These calculated values have been blurred a little, so none is exact.

For the energy change on moving the impurity from the main interface site to the gallium site in the eighth atomic layer of In₀.₅Ga₀.₅P for Zn_Al, Zn_Ga or Zn_In at the In₀.₅Al₀.₅P/In₀.₅Ga₀.₅P(001) interface (impurity sheet density 1.55×10¹⁴ cm⁻²), the approximate r2SCAN value is about 0.0 eV.
If you need the segregation energy normalised per defect for a Σ3(112) grain boundary in Rh with O in hole 2, approximate r2SCAN gives about -0.95 eV.
Our approximate r2SCAN estimate of the substitutional impurity energy on the silicon site in the sixth atomic plane of Si₀.₂₅Ge₀.₇₅, referenced to the principal interface site for thallium replacing germanium or silicon at the interface between the Ge layer and the Si₀.₂₅Ge₀.₇₅(001) substrate (impurity sheet density 1.59×10¹⁴ cm⁻²) (remark: the alloy is an ordered stand-in) is 0.1 eV.
We report the approximate r2SCAN with HSE06 band edges p-type Schottky barrier for a PtBi/c-BN(110) Schottky contact (remark: this method failed its lab check) as about 3.19 eV.
Within the approximate r2SCAN approximation, the ΔE (interface interstitial minus main interface site) for interstitial Cl at the In₀.₅Al₀.₅As/InP(001) interface (impurity sheet density 1.43×10¹⁴ cm⁻²) (remark: a nearly equal site gives another shift) takes the value about 0.0 eV.
Method: approximate HSE06 + spin-orbit coupling; property: change in n-type Schottky barrier height; structure: B for Si in plane 3 (site 2, with 4 Si as neighbours) at a contact of amorphous Ti0.50Si0.50 on Si, sample 22; value: 0.6 eV.
The approximate r2SCAN functional places the E_b(sol–vac) (attraction positive) for the Sn–vacancy pair moving on the Ir sublattice in Ir at 0.53 eV.
In the approximate HSE06 (VASP, on a learned potential's structure, coarse mesh) description of a Ru (10-15) grain boundary with interstitial S at site 3 and substitutional O at the loose site, the segregation energy normalised per defect is -1.40 eV.
This section concerns P4mm PbTiO3(210) on P63/mmc SrAgP(10-10), whose electron barrier from SrAgP into PbTiO₃ in approximate r2SCAN+rVV10 with HSE06 band edges is -0.50 eV.
The E_bind (energy cost of separating the pair) for neutral pair from neutral constituents that approximate HSE06 assigns to a complex of a P antisite on the In site and P-site S (P_In–S_P) in InP is 1.5 eV.
Evaluating the E_bind (energy cost of separating the pair) for (V_O–V_O)³⁺ from V_O⁺ + V_O²⁺ for an oxygen divacancy (V_O–V_O) in monoclinic ZrO₂ (P2₁/c, monoclinic) with approximate r2SCAN gives -0.49 eV.
The approximate r2SCAN (Ansatz, on VASP's structure) data give the change in n-type Schottky barrier height for Ga for Si in the film (site 4, with 6 Ti and 2 Si as neighbours) at a contact of amorphous Ti0.50Si0.50 on Si, sample 15 as -0.24 eV.
The approximate r2SCAN with HSE06 band edges prediction for the p-type Schottky barrier of a LaCu₂/GaN(0001) Schottky contact (remark: this method failed its lab check) is about 2.7 eV.
For B incorporated on Ge or Si sites at the boundary between the Si₀.₅Ge₀.₅ layer and the underlying Si(001) (impurity sheet density 1.69×10¹⁴ cm⁻²) (remark: the alloy is an ordered stand-in), the dopant energy on the Si lattice site in the second Si₀.₅Ge₀.₅ atomic layer from the interface, relative to the primary interface site expected from approximate HSE06 is 0.0 eV.
Q: What is the approximate HSE06 (3+/+) level's depth below the conduction band minimum for a complex of an O vacancy and a H interstitial defect (V_O–Hᵢ) in monoclinic ZrO₂ (P2₁/c, monoclinic) (remark: the atom fills the vacancy)? A: 3.1 eV.
The change in n-type Schottky barrier height for the P impurity occupying Si site 2 in the amorphous Co₀.₅₀Si₀.₅₀ contact film on Si (sample 1, neighbouring atoms: 4 Co and 2 Si), according to approximate HSE06 + spin-orbit coupling, is 0.05 eV.
